Output of a DFT surrogate for real and hypothetical materials (not first-principles results).

tetragonal MgRh4Ga3 [P4/mmm], (102) facet by ML-DFT (r2SCAN) => surface energy γ 1.89 J/m^2
weberite-type Dy3TaO7 [C222_1] by ML-DFT (r2SCAN) => low-frequency dielectric constant 22.7
Er12Os7 [P-3], (0001) surface by ML-DFT (r2SCAN) => electron work function 2.91 eV
trigonal RbLiReCl6 [P-31c] by ML-r2SCAN+rVV10 => hole mass 11.8 m0
monoclinic KErO2 [C2/c] by ML-DFT (r2SCAN) => low-frequency dielectric constant 13.5
amorphous Ga48Sn26Sb19Zn7 oxide by ML-r2SCAN+rVV10 (remark: a learned potential made the glass) => formation energy -1.82 eV/atom
bilayer Sb2TeSe2 by ML-r2SCAN+rVV10 (remark: this method failed a lab check) => work of separation 0.311 J/m^2
orthorhombic Hg2CdS3 [Pmma], S(Cd), in the growth environment that most promotes this defect by ML-r2SCAN with HSE06 band edges (remark: further charges may be stable) => formation energy with the Fermi level at midgap 1.40 eV
monoclinic CrCl2 (chromium dichloride) [C2/m], (001) facet, from the bulk band edges by ML-r2SCAN+U+rVV10 => VBM depth below vacuum 6.06 eV
melt-quenched amorphous Zn0.59Ge0.18P0.12In0.11Ox by ML-r2SCAN with HSE06's shift (remark: a learned potential made the glass; this method failed a lab check) => estimated Tauc gap 3.13 eV
tetragonal Ca2InOsO6 [P4/nnc] by ML-r2SCAN+U => estimated bandgap energy 1.21 eV
monoclinic Ti3WPt [C2/m] by ML-DFT (r2SCAN) => ωp 3.13 eV
Ag(001) on BeO(10−10) (wurtzite structure) by ML-r2SCAN+rVV10 (remark: this method failed a lab check) => work of separation 0.56 J/m^2
cubic LaRu2 (100) contact to SiO2 (100) (P4_12_12) by ML-r2SCAN+rVV10 with HSE06 band edges (remark: this method failed a lab check) => barrier height ΦBn 2.42 eV
amorphous Si92Zr8 by ML-DFT (r2SCAN) (remark: a learned potential made the glass) => formation energy 0.19 eV/atom
orthorhombic Mg2Mn6CuGePt38 [Cmmm] by ML-DFT (r2SCAN) => E_f -0.41 eV/atom
Ta (100)/1L SnO junction by ML-r2SCAN+rVV10 => unrelaxed work of separation W_sep 2.40 J/m^2
orthorhombic CaPt2Ga [Pnma] by ML-DFT (r2SCAN) => E_f -0.96 eV/atom
defect-spinel dialuminum trisulfide, (110) facet, from the bulk band edges by ML-DFT (r2SCAN) => VBM depth below vacuum 6.36 eV
monoclinic B8O [Cm] by ML-DFT (r2SCAN) => low-frequency dielectric constant 7.2
amorphous Ge41Sb19As40 by ML-r2SCAN+D3 (remark: a learned potential made the glass) => estimated band gap excluding tail states 1.18 eV
Al3Be on amorphous SiO2 by ML-DFT (r2SCAN) (remark: a learned potential made the glass; this method failed a lab check) => Φm,eff 3.84 eV
In0.3125Ga0.6875P0.875Sb0.125/Hg0.3125Cd0.25Mg0.4375S0.75Se0.25 on Al0.375Ga0.625As(001) by ML-HSE06+SOC (remark: this method failed a lab check) => conduction band lineup (second layer measured from the first layer) -0.72 eV
tetragonal KHg2GaSe4 [I-42m] by ML-GW (G0W0 from r2SCAN) => estimated bandgap energy 1.41 eV